Estimated by a model fitted to DFT

monoclinic HfO2 (P21/c), P on Hf's site next to Y on Hf's site; ML-predicted HSE06 hybrid DFT (remark: shallow levels aren't counted); ε(+/2+) − Ev 0.23 eV
4H-SiC (P63mc), O on C's site next to Zn on C's site; ML-predicted HSE06 hybrid DFT; binding energy Eb (neutral pair from neutral constituents, positive if bound) 4.06 eV
sapphire (Al2O3), complex formed by a vanadium interstitial and a Cu interstitial; ML-estimated HSE06 hybrid DFT; binding energy Eb (neutral pair from neutral constituents, positive if bound) 2.15 eV
diamond cubic Si (Fd-3m), interstitial Cu next to interstitial K; ML-HSE06 hybrid DFT (remark: shallow levels aren't counted); ε(0/+) − Ev 1 eV
monoclinic ZrO2 (P21/c), F on O's site next to interstitial K; ML-predicted HSE06 hybrid DFT (remark: shallow levels aren't counted); ε(0/2+) − Ev 4.84 eV